Machine-learning estimates for real and hypothetical materials:

Task: estimate the ML-r²SCAN result for a Mn₃Al gate electrode on HfO₂ (remark: a learned potential made the glass; this method failed a lab check).
Answer: metal gate effective work function 3.74 eV

Q: What does ML-r²SCAN give for a crystalline Re₃Zn gate electrode on HfSiO₄ (remark: a learned potential made the glass; this method failed a lab check)?
A: The metal gate effective work function is 4.59 eV.